Surrogate-model predictions for materials that may not exist (not calculations):

We ran ML-r²SCAN on Hf5Ag2Ge3S3 [C2221] and found that its imaginary part of the interband dielectric function at 0.5 eV is 36.9.
When Sc2CdNi3Pt16 [Pm-3m] is calculated with ML-r²SCAN, the imaginary part of the interband dielectric function at 0.5 eV is 112.
We ran ML-r²SCAN on Mn2Fe15Ge10Ru [I4/mcm, no. 140] and found that its imaginary part of the interband dielectric function at 0.5 eV is 69.
When Sn4ZnPd3La2 [P-4m2, no. 115] is calculated with ML-r²SCAN, the imaginary part of the interband dielectric function at 0.5 eV is 49.